# Predictions of a model fitted to DFT for possibly hypothetical materials (not calculations)

When a (11$\bar{2}$0)-oriented surface of NiFrI$_3$ in No. 194 (from the bulk band edges) is calculated with ML-DFT-HSE06, the conduction band minimum below the vacuum level is 3.40 eV.
We ran ML-DFT-HSE06 on a (102)-oriented surface of CoBa$_2$O$_4$ in No. 62 (from the bulk band edges) and found that its conduction band minimum below the vacuum level is 2.36 eV.
We ran ML-DFT-HSE06 on a (021)-oriented surface of AuAsO$_4$ in No. 15 (from the bulk band edges) and found that its conduction band minimum below the vacuum level is 5.41 eV.
When a (101)-oriented surface of ScYS$_3$ in No. 62 (from the bulk band edges) is calculated with ML-DFT-HSE06, the conduction band minimum below the vacuum level is 3.69 eV.
We ran ML-DFT-HSE06 on the (101) surface of FrSH in I4/m (from the bulk band edges) and found that its conduction band minimum below the vacuum level is 0.70 eV.
We ran ML-DFT-HSE06 on a (010)-oriented surface of BaCd$_2$Te$_3$ in No. 44 (from the bulk band edges) and found that its conduction band minimum below the vacuum level is 3.68 eV.
When a (103)-oriented surface of LaCaAsTe in No. 131 (from the bulk band edges) is calculated with ML-DFT-HSE06, the conduction band minimum below the vacuum level is 3.31 eV.
When a (001)-oriented surface of BeBaCl$_4$ in No. 60 (from the bulk band edges) is calculated with ML-r2SCAN+rVV10, the conduction band minimum below the vacuum level is 1.74 eV.
When a (12$\bar{1}$)-oriented surface of Zn$_5$Te$_2$SeS$_2$ in No. 1 (from the bulk band edges) is calculated with ML-r2SCAN+rVV10, the conduction band minimum below the vacuum level is 3.80 eV.
When a (100)-oriented surface of BeSiB$_2$N$_4$ in No. 7 (from the bulk band edges) is calculated with ML-DFT-r2SCAN, the conduction band minimum below the vacuum level is 1.13 eV.
When a (11$\bar{2}$0)-oriented surface of LaBaO$_3$ in No. 148 (from the bulk band edges) is calculated with ML-DFT-r2SCAN, the conduction band minimum below the vacuum level is 2.78 eV.
We ran ML-r2SCAN+rVV10 on the (100) surface of ThAl6S11 in P21/c (from the bulk band edges) and found that its conduction band minimum below the vacuum level is 3.91 eV.